According to ML-r2SCAN+rVV10, B0.47Sr0.28Si0.25O1.485 glass (remark: a learned potential made the glass) has an E_form of -2.91 eV atom⁻¹.
At the ML-r2SCAN+rVV10 with HSE06 band edges level, a S antisite on the Cu site (SCu) in Cu2HgSiSeS3 (space group Pmn21) (remark: further charges may be stable) shows a transition level ε(0/+) measured from the VBM of 0.58 eV.
At the ML-r²SCAN level, amorphous Na54H31N15 at 1.426 g/cm³ (remark: a learned potential made the glass) shows an ε_s of 8.6.
At the ML-r2SCAN+rVV10 level, KNaGa2Bi2Sb6 (space group Pmn21) shows a hole mass of 0.40 m_e.
At the ML-r2SCAN+rVV10 with HSE06 band edges level, Fm-3m NaF(100) on C2221 Y3TaO7(110) shows a valence band offset (film relative to the substrate) of -2.98 eV.
According to ML-HSE06 + SOC, the junction between GaSb0.3125As0.6875 and Ga0.625In0.375As, coherently strained to (001)-oriented InP (remark: this method failed a lab check) has a conduction band offset (second layer relative to the first layer) of -0.29 eV.
At the ML model of a dielectric-dependent hybrid + SOC level, LaAl0.75Ga0.25O3/SrSnO3 on NdGaO3(001) (remark: this method failed a lab check) shows a valence band offset (first layer relative to the second layer) of 0.70 eV.
At the ML-r²SCAN level, AlZrLaOxNy glass (Al:Zr:La = 67:21:12, O:N = 59:41) (remark: a learned potential made the glass) shows an ε_s of 15.5.
According to ML-r²SCAN, CaYInO4 (space group Pca21) has an average lattice thermal conductivity κ_L at 300 K without isotope scattering (Boltzmann transport equation, r2SCAN) of 6.7 W m⁻¹ K⁻¹.
According to ML-r²SCAN, Au2ScCrS4 (space group C2/c) (at 300 K) has an isotopically pure lattice thermal conductivity of 5.4 W m⁻¹ K⁻¹.
According to ML-r²SCAN, crystalline Ti3Nb on amorphous HfO2 with 2 O/nm² between them (remark: a learned potential made the glass) has an ideal work of separation with unrelaxed surfaces of 4.13 J/m².
According to ML-r²SCAN, La2Pt5Zn3 (space group Pnma) has a formation energy from the elements of -0.94 eV atom⁻¹.
At the ML-r2SCAN+rVV10 with HSE06 band edges level, Fm-3m Rb2O(110) on Fd-3m C(100) shows a valence band offset (film relative to the substrate) of 0.64 eV.
At the ML-PBEsol level, CaRhIn4 (space group Cmcm) shows a bulk modulus K of 67 GPa.
According to ML-r²SCAN, Al2GeO4 (space group C2/m) has a bulk modulus K of 117 GPa.
According to ML-HSE06 + SOC, In0.375Ga0.625As0.8125P0.1875/Si0.8125Ge0.1875 on GaAs(110) (remark: this method failed a lab check) has a valence band offset (first layer relative to the second layer) of 0.06 eV.
According to ML-r2SCAN+rVV10, a cubic RuAl(110)/cubic BAs(110) stack (remark: this method failed a lab check) has a work of separation W_sep of 2.90 J/m².
At the ML-r²SCAN level, YPb2/β-Ga2O3(001) shows an energy per unit interface area of -2.39 J/m².
According to ML-r²SCAN, Er4Ga8Co3W8 (space group R3m) has a shear modulus of 91 GPa.
According to an ML model of the study of adsorption in HSE06 (starting from r2SCAN's structures), Lu7Ta4Nb2O21(11-21) surface (space group P63mc) has a HSE06 adsorption energy of CO of -1.91 eV.
According to ML-r2SCAN+rVV10 with HSE06 band edges, the ML SnSe2/ZrN(100) interface (remark: this method failed a lab check) has an n-type barrier height of 0.00 eV.
According to ML-r²SCAN, Rh in Cu at 500 K has a grain boundary segregation free energy of -0.13 eV.
At the ML-HSE06 + SOC level, the junction between AlSb0.25As0.75 and ZnTe0.125Se0.875, coherently strained to (110)-oriented Ge (remark: this method failed a lab check) shows a conduction band offset (second layer relative to the first layer) of 0.03 eV.
At the ML-HSE06 + SOC level, the junction between GaSb0.625As0.375 and HgTe, coherently strained to (110)-oriented InP (remark: this method failed a lab check) shows a conduction band offset (second layer relative to the first layer) of -0.53 eV.